Neural-network predictions for real and hypothetical materials (not calculations).

Crystal & Symmetry & System & Method & Formation energy [eV] \\
\hline
FrCeCuTe3 & Cmcm, No. 63 & neutral vacant Te site, Te-rich conditions & ML-r²SCAN+rVV10 & 2.56 \\
Mg6Ag3Sn & P2_1/m, No. 11 & neutral vacant Mg site, Mg-rich conditions & ML-DFT-r2SCAN & 0.37 \\
ZnGeAs2 & I-42d & neutral Ge vacancy, Ge-rich & ML-DFT-r2SCAN & 2.03 \\
Fr3PdH5 & P4/mbm, No. 127 & neutral vacant Pd site, Pd-rich conditions & ML-DFT-r2SCAN & 2.26 \\
MnCoB3 & Cmcm, No. 63 & neutral vacant Co site, Co-rich conditions & ML-DFT-r2SCAN & 1.57 \\
C14H8Na2Br6O & C2/c & neutral C vacancy, C-rich & ML-r²SCAN+rVV10 & 0.18 \\
AcGaTe3 & Pnnm, No. 58 & neutral vacant Te site, Te-rich conditions & ML-HSE06+D3 & 1.84 \\
Cs2GeO3 & P-1 & neutral O vacancy, O-rich & ML-DFT-r2SCAN & 3.51 \\
Zr6C4Si & Cmcm, No. 63 & neutral vacant Si site, Si-rich conditions & ML-DFT-r2SCAN & 2.70 \\
Sr3NF3 & Pm-3m & neutral Sr vacancy, Sr-rich & ML-DFT-r2SCAN & 4.40 \\
Sb2Pt3Si & P3m1, No. 156 & neutral vacant Pt site, Pt-rich conditions & ML-r²SCANh & 0.90 \\
In7GaSb8 & F-43m & neutral Ga vacancy, Ga-rich & ML-r²SCAN+rVV10 & 2.10 \\
SrMo6Te8 & R-3, No. 148 & neutral vacant Sr site, Sr-rich conditions & ML-r²SCAN+rVV10 & 3.61 \\
AgPt2Fe3 & P-3m1, No. 164 & neutral vacant Ag site, Ag-rich conditions & ML-r²SCAN+rVV10 & 0.80 \\
MoTeS & Pnnm, No. 58 & neutral vacant Mo site, Mo-rich conditions & ML-DFT-r2SCAN & 4.97 \\
BaBiO(AlO3) & Pnma, No. 62 & neutral vacant Bi site, Bi-rich conditions & ML-DFT-r2SCAN & 5.93 \\
hafnium disulfide & P-3m1, No. 164 & neutral vacant S site, S-rich conditions & ML-r²SCAN+rVV10 & 4.15 \\
Na5GaGe2 & Ibam, No. 72 & neutral vacant Ga site, Ga-rich conditions & ML-DFT-r2SCAN & 1.39 \\
AgMg2InTe4 & I-42m, No. 121 & neutral vacant In site, In-rich conditions & ML-DFT-r2SCAN & 3.71 \\
HfNb5C6 & C2/m, No. 12 & neutral vacant C site, C-rich conditions & ML-DFT-PBEsol & 0.26 \\
ErFeTeO6 & C2 & neutral O vacancy, O-rich & ML-r²SCAN+rVV10 & 2.96 \\
Sc3GaN4 & Cmmm & neutral N vacancy, N-rich & ML-DFT-r2SCAN & 2.46 \\
Co3Bi4(PO4)6 & P-1, No. 2 & neutral vacant O site, O-rich conditions & ML-r²SCAN+U & 4.24 \\
gallium ferrite & R-3, No. 148 & neutral vacant O site, O-rich conditions & ML-DFT-r2SCAN & 4.50 \\
Cs2TiTe3 & C2/m & neutral Cs vacancy, Cs-rich & ML-r²SCAN+rVV10 & 3.12 \\
boron monoxide & R-3m, No. 166 & neutral vacant O site, O-rich conditions & ML-r²SCAN+rVV10 & 6.68 \\
Cu2InIrS4 & I-4 & neutral In vacancy, In-rich & ML-DFT-r2SCAN & 2.35 \\
actinium oxide & Ia-3, No. 206 & neutral vacant O site, O-rich conditions & ML-DFT-r2SCAN & 6.59 \\
Y2Ta3S6 & P63/mcm & neutral Y vacancy, Y-rich & ML-DFT-r2SCAN & 2.61 \\
VMoSiO5 & C2/c & neutral O vacancy, O-rich & ML-r²SCAN+U & 5.74 \\
GaTiN2 & P4/mmm, No. 123 & neutral vacant Ti site, Ti-rich conditions & ML-DFT-r2SCAN & 1.93 \\
Rb2WO2F4 & P21/m & neutral Rb vacancy, Rb-rich & ML-DFT-r2SCAN & 6.27 \\